Estimates from a network trained on simulations for real and hypothetical materials (not calculations).

With ML-HSE06+SOC, we obtain for the MgS₁₋ₓSeₓ (x = 0.8125)–AlAs heterointerface on GaAs(001) (remark: this method failed a lab check) a valence band offset ΔEv (positive if lower in AlAs) of -1.48 eV.
With ML-r2SCAN+rVV10 with HSE06 band edges, we obtain for the orthorhombic Bi₂SiO₅(100)/anosovite-type Ta₃N₅(110) heterojunction a valence band offset ΔEv (positive if lower in Ta₃N₅) of -1.51 eV.
Calculations on Cr(110) deposited on WSi₂(001) with ML-r2SCAN+rVV10 (remark: this method failed a lab check) yield a work of separation (WoS) of 4.22 J/m2.
Calculations on MnFeBr₂Cl₂ (C2/c) with ML-r2SCAN+U+rVV10 yield an electron band mass of 4.5 m_0.
With ML-r2SCAN+rVV10, we obtain for CdF(OH) (2L) (remark: this method failed a lab check) an interlayer separation energy of 0.547 J/m2.
Calculations on amorphous Fe65Co19Zr16 with ML-r2SCAN (remark: a learned potential made the glass; the modulus is about 15% above a fully relaxed glass's) yield an elastic modulus of 131 GPa.
Calculations on Sr2Si5N8 (Pmn21) with ML-r2SCAN yield a low-frequency dielectric constant of 12.4.
Calculations on amorphous Si70Ta21B9 oxide with ML-r2SCAN+rVV10 (remark: a learned potential made the glass) yield an energy of formation from the elements of -2.93 eV atom⁻¹.